According to ML-r2SCAN meta-GGA, Y10GeSb6 [P-31m] has a shear modulus of 40.0 GPa.